Surrogate-model predictions

Formula	Theory	Remark	Work of separation [J/m²]
Pm-3m PaIr3(100) on I4/mmm TaNi2(001)	ML-r2SCAN+rVV10	-	4.85
hcp Os (10-11)/cubic BAs (110) junction	ML-r2SCAN+rVV10	this method failed a lab check: work of separation	3.45
I4/mmm Sr4As2O(101) on R-3m RbSmS2(0001)	ML-r2SCAN+rVV10	-	0.6
Pnma Pt2Ge3(100) on C2/m BaBiO3(111)	ML-r2SCAN+rVV10	this method failed a lab check: work of separation	1.86
CuPd (110) coating on Na2O (111) (antifluorite type)	ML-r2SCAN+rVV10	this method failed a lab check: a work of adhesion's change between two substrates	0.7
Pm-3m YbPd(110) on P63/mmc Dy(10-11)	ML-r2SCAN+rVV10	-	2.01
rhombohedral LiNbO3 (11-20)/trigonal SnSe2 (0001) junction	ML-r2SCAN+rVV10	-	0.23
trigonal Li2CeP2 (0001)/wurtzite-derived Mg2PN3 (100) junction	ML-r2SCAN+rVV10	-	1.25
trigonal Ti2O (10-10)/cubic AlP (111)B junction	ML-r2SCAN+rVV10	this method failed a lab check: work of separation	3.4
Pm-3n V3Ge(100) on P-6m2 MoP(0001)	ML-r2SCAN+rVV10	-	4.83
tetragonal Ti5Se4 (100)/cubic ScF3 (110) junction	ML-r2SCAN+rVV10	this method failed a lab check: work of separation	0.76
I4/m Ti5Te4(110) on Im-3m V(100)	ML-r2SCAN+rVV10	-	2.26
cubic Co2MnSi (110)/hexagonal PbI2 (0001) junction	ML-r2SCAN+rVV10	this method failed a lab check: work of separation	0.46
half-Heusler LiAlSi (110)/cubic HfO2 (110) junction	ML-r2SCAN+rVV10	-	1.37
Fd-3m Bi2Ru2O7(100) on P4132 Ta3Al2C(100)	ML-r2SCAN+rVV10	-	4.7
C15 YRh2 (111)/rhombohedral B6As (0001) junction	ML-r2SCAN+rVV10	this method failed a lab check: work of separation	3.62
P4/mmm MnPt(110) on P4132 Ta3Al2C(110)	ML-r2SCAN+rVV10	-	3.67
Ima2 Sr2In2O5(100) on I-4 InPS4(100)	ML-r2SCAN+rVV10	-	1.25
rhombohedral GeTe (11-20)/orthorhombic CaCl2 (100) junction	ML-r2SCAN+rVV10	-	0.21
hexagonal MgB2 (10-11)/tetragonal Ta2Ni (110) junction	ML-r2SCAN+rVV10	-	4.68
cubic LuS (100)/stannite Ag2ZnSnS4 (110) junction	ML-r2SCAN+rVV10	this method failed a lab check: work of separation	1.78
cubic YbHg (100)/tetragonal Ca3BN3 (110) junction	ML-r2SCAN+rVV10	this method failed a lab check: work of separation	1.21
hcp Tl (10-11)/hexagonal BN (0001) junction	ML-r2SCAN+rVV10	this method failed a lab check: work of separation	0.39
cubic BaNbO3 (100)/cubic SrTiO3 (100) junction	ML-r2SCAN+rVV10	this method failed a lab check: work of separation	2.96
tetragonal W5Si3 (100)/trigonal HfTe2 (0001) junction	ML-r2SCAN+rVV10	-	1.14
Pm-3m Cu3Au(100) on Fd-3m YIr2(111)	ML-r2SCAN+rVV10	-	3.28
tetragonal Fe2B (001)/orthorhombic CsCuO (100) junction	ML-r2SCAN+rVV10	this method failed a lab check: work of separation	1.01
hexagonal Re (10-11)/rhombohedral ZnPdF6 (0001) junction	ML-r2SCAN+rVV10	this method failed a lab check: work of separation	4.11
C2/m Nb6C5(021) on Pm-3m YB6(110)	ML-r2SCAN+rVV10	-	3.27
Pnma SrRuO3(010) on Fm-3m Ir(110)	ML-r2SCAN+rVV10	-	3.8
monoclinic BiSe2 (100)/tetragonal LaOF (100) junction	ML-r2SCAN+rVV10	-	0.7
orthorhombic NbB (010)/Chevrel-phase Mo3Te4 (10-11) junction	ML-r2SCAN+rVV10	-	2.61